Estimated by a model fitted to DFT

At the ML-predicted r²SCAN+rVV10 level, Cmcm HfGe$_{2}$(021)/Cmcm BaPd(111) shows a work of separation of 1.8 J/m².
According to ML-predicted r²SCAN+rVV10, Pm$\bar{3}$m TmIn$_{3}$(100)/P4/mbm V$_{3}$B$_{2}$(100) has a work of separation of 3.3 J/m².
At the ML-predicted r²SCAN+rVV10 level, P63/mmc MnAs(10-10) on I4/mcm Cr5B3(101) shows a work of separation of 3.4 J/m².
At the ML-predicted r²SCAN+rVV10 level, P-6m2 GaSe(0001) on P-3m1 ZrS2(0001) shows a work of separation of 0.3 J/m².
According to ML-predicted r²SCAN+rVV10, Cmce Ga(111)/P6$_{3}$/mmc Co(10$\bar{1}$1) has a work of separation of 3.5 J/m².
At the ML-predicted r²SCAN+rVV10 level, P63/mmc Mg(10-10) on Fm-3m Ni(100) shows a work of separation of 3.2 J/m².
At the ML-predicted r²SCAN+rVV10 level, P2$_{1}$/c Co$_{2}$Al$_{9}$(101)/F$\bar{4}$3m AlSb(110) (remark: this method failed a lab check: work of separation) shows a work of separation of 1.6 J/m².
At the ML-predicted r²SCAN+rVV10 level, Pm$\bar{3}$m CuAu$_{3}$(100)/Pnma NiSi(011) shows a work of separation of 2.9 J/m².
At the ML-predicted r²SCAN+rVV10 level, R$\bar{3}$c Ni$_{3}$C(01$\bar{1}$2)/R$\bar{3}$m PtTe(0001) shows a work of separation of 2.2 J/m².
According to ML-predicted r²SCAN+rVV10, R$\bar{3}$m PtCoO$_{2}$(01$\bar{1}$2)/Ibam Ba$_{2}$ZnAs$_{2}$(110) (remark: this method failed a lab check: work of separation) has a work of separation of 1.1 J/m².
At the ML-predicted r²SCAN+rVV10 level, I4/mmm TiGa$_{3}$(101)/Fm$\bar{3}$m ScS(100) shows a work of separation of 1.2 J/m².
At the ML-predicted r²SCAN+rVV10 level, Fm$\bar{3}$m ZrN(100)/Fm$\bar{3}$m La(100) shows a work of separation of 2.1 J/m².
According to ML-predicted r²SCAN+rVV10, Fm-3m KCl(100) on I-42d ZnSnSb2(100) has a work of separation of 0.2 J/m².
At the ML-predicted r²SCAN+rVV10 level, Fm$\bar{3}$m Pb(110)/Pbcm CaNb$_{2}$O$_{4}$(010) (remark: this method failed a lab check: work of separation) shows a work of separation of 1 J/m².
According to ML-predicted r²SCAN+rVV10, Ni(111) on ZnF2(110) (rutile structure) (remark: this method failed a lab check: a work of adhesion's change between two substrates) has a work of separation of 0.8 J/m².
At the ML-predicted r²SCAN+rVV10 level, P6$_{3}$/mmc WSe$_{2}$(0001)/Fm$\bar{3}$m CaO(100) shows a work of separation of 0.4 J/m².